Surrogate-model predictions for real and hypothetical materials:

We ran ML-HSE06 on a Sm-on-Sr substitution (Sm_Sr) in orthorhombic Sr7GeN6 (Pbcn) (remark: further charges may be stable; 4f levels left out) and found that its transition level above valence band (+1/0) is 2.2 eV. When Bi2Te3 monolayer contacted by Fe(110) is calculated with ML-r2SCAN+rVV10, the unrelaxed work of separation is 2.3 J/m². We ran ML-r²SCAN on the (001) surface plane of triclinic Y8Sc7CrO24 (P-1) and found that its ionization potential is 4.4 eV. When orthorhombic Ca4Sc2TiSb4O19 (Pmn2_1) is calculated with ML-r²SCAN, the electronic permittivity by r2SCAN is 4.0. When Bi3SiO6 (P-1) is calculated with ML-r2SCAN+rVV10, the predicted band gap is 0.8 eV. When P in dilute solid solution in hexagonal Pa (P6_3/mmc) is calculated with ML-r²SCAN, the heat of solution from its element is -1.4 eV. When the (010) surface plane of monoclinic KLiCu6S4 (Cm) is calculated with ML-r2SCAN+rVV10, the surface energy is 0.6 J/m². We ran ML-r²SCAN on triclinic La6Ag3B3OsO18 (P-1) and found that its energy of formation is -2.7 eV per atom.